- amorphous SiO2/HfO2 gate stack with 75% Pb–25% La oxide dipole layer: ML-DFT (r2SCAN) (remark: a learned potential made the glass; this method failed a lab check; the HfO2 is largely crystalline) ΔV_th -0.85 V
- CoSn (10-10)/CaBr2 (100) contact: ML-r2SCAN+rVV10 with HSE06 band edges (remark: this method failed a lab check) electron Schottky barrier 2.7 eV
- V3In3Fe5O18 (P-1, no. 2): ML-DFT (r2SCAN) clamped-ion dielectric permittivity ε(∞) 6.8
- UTaC2 (R-3m, no. 166): ML-DFT (r2SCAN) bulk modulus B 237 GPa
- non-crystalline P0.79La0.12Nb0.09O2.38: ML-DFT (r2SCAN) (remark: a learned potential made the glass) static dielectric constant 8
- Fe3Ta/a-ZrO2 gate stack: ML-DFT (r2SCAN) (remark: a learned potential made the glass; this method failed a lab check) effective gate work function φ_m,eff 4.1 eV
- amorphous As54Ge18Sn28: ML-DFT (r2SCAN) (remark: a learned potential made the glass) static dielectric constant 26
- C3H9BF3P (P21/m, no. 11), fluorine vacancy: ML-hybrid DFT (HSE06) (remark: further charges may be stable) ε(+1/0) − E_v 3.8 eV
- amorphous Si73Mg21Zr6 oxide: ML-DFT (r2SCAN) (remark: a learned potential made the glass) estimated band gap E_g including band-tail states 4.2 eV
- Na4Bi2O5 (P-1, no. 2): ML-DFT (r2SCAN) high-frequency dielectric constant ε_∞ (r2SCAN) 3.7
- LaMgCuAg (R3m): ML-DFT (r2SCAN) bulk modulus B 56 GPa
- BaSrSeF2 (P4mm), interstitial F: ML-hybrid DFT (HSE06) (remark: further charges may be stable) acceptor ionization energy (0/−1) 0.7 eV
- MgRh2B (Pmma, no. 51): ML-DFT (r2SCAN) bulk resistivity at room temperature 8 uOhm cm
- non-crystalline Ge0.2Sb0.67Se0.13: ML-r2SCAN with HSE06's shift (remark: a learned potential made the glass; this method failed a lab check) estimated Tauc band gap 0.3 eV
- Zn10Pt3O16 (C2/m, no. 12): ML-r2SCAN+U estimated energy band gap 1.5 eV
- KRbP2F12 (P63, no. 173): ML-hybrid DFT (HSE06) clamped-ion dielectric permittivity ε(∞) 1.9
- amorphous Ti82Pb10W8 oxide: ML-r2SCAN+rVV10 (remark: a learned potential made the glass) formation energy relative to the pure elements -3.1 eV per atom
- amorphous Ga42Se42As16: ML-DFT (r2SCAN) (remark: a learned potential made the glass) static dielectric constant 13
- non-crystalline Bi0.31Ga0.3Hf0.23Sn0.16O1.695: ML-r2SCAN with HSE06's shift (remark: a learned potential made the glass; this method failed a lab check) estimated Tauc band gap 3.6 eV
- Li4U3As10 (I4/mmm, no. 139): ML-r2SCAN+rVV10 heat of formation -0.7 eV per atom
- Mg2V6Sn5O26 (Cc, no. 9): ML-hybrid DFT (HSE06) heat of formation -2.2 eV per atom
- HfZrSe2 (P-6m2): ML-DFT (r2SCAN) bulk modulus B 132 GPa
- InGaAs2 (001) covered by YB12: ML-DFT (r2SCAN) interface energy per unit area 1.6 J m-2
- V3Tc/a-HfSiO4 gate stack: ML-DFT (r2SCAN) (remark: a learned potential made the glass; this method failed a lab check) effective gate work function φ_m,eff 4.1 eV
- CaNiF6 (R-3): ML-r2SCAN+U electron effective mass m* 9 mₑ
- triniobium octaiodide (P3m1, no. 156), temperature: 300: ML-DFT (r2SCAN) isotropic average of the lattice thermal conductivity tensor at room temperature without isotopic disorder (phonon Boltzmann equation, r2SCAN meta-GGA) 2.2 W/(m·K)
- Ti6Nb3In4C6 (P-3m1), (0001) surface: ML-DFT (r2SCAN) E_surf 0.7 J m-2
- Ti5Ta (Cm, no. 8): ML-r2SCAN, from the Fermi surface direction-averaged plasma frequency 2.9 eV
- non-crystalline In0.39P0.36Sc0.14Sn0.11O1.915: ML-r2SCAN+rVV10 (remark: a learned potential made the glass) formation energy relative to the pure elements -2.4 eV per atom
- monolayer MoTe2 in contact with NiAl (110): ML-r2SCAN+rVV10 unrelaxed work of separation W_sep 0.8 J m-2
- non-crystalline Lu0.31Al0.28Hf0.25Ti0.16O1.705: ML-r2SCAN+rVV10 (remark: a learned potential made the glass) density 7.1 g/cm3
- P4/mmm CuAu(101) on Fm-3m CaSe(100): ML-r2SCAN+rVV10 with HSE06 band edges (remark: this method failed a lab check) electron Schottky barrier 1.1 eV